At the ML-r2SCAN+rVV10 level, 1L-MoSSe (Se side down) supported on Tl(10-10) shows an unrelaxed interfacial cleavage energy of 0.4 J m⁻². At the ML-r2SCAN level, tetragonal SrNi2As2 (No. 129) shows an estimated electronic band gap of 0.0 eV. According to ML-r2SCAN, tetragonal NaCu2SbO4 (No. 121) has a hole effective mass mh* of 2.8 m_0. According to ML-r2SCAN+rVV10, a (103)-oriented surface of tetragonal AgGaSi2Sb4 (No. 82) has a surface energy γ of 0.7 J m⁻². At the ML-DD-RSH-CAM level, Si on Ga's site in Bi3Ga5O12 (Ia-3d) (remark: further charges may be stable) shows a (+/0) charge transition level above the VBM of 4.7 eV. At the ML-r2SCAN with hybrid band edges level, the GaN–a-Ta0.7Bi0.3O2.2 interface (remark: a learned potential made the glass; this method failed a lab check) shows an electron barrier height of 1.1 eV. At the ML-r2SCAN level, amorphous Fe72Ni14Zr9Y5 (remark: a learned potential made the glass; the modulus is about 15% above a fully relaxed glass's) shows an E-modulus of 119 GPa. At the ML-r2SCAN level, the Ag host with Y solute at T = 500 K shows a Gibbs energy of GB segregation of -0.4 eV.